Estimated by a model fitted to DFT

compound; symmetry; case; theory; migration barrier [eV]
GaN; #186; interstitial Si diffusion, wurtzite, neutral; estimated HSE06; 1.26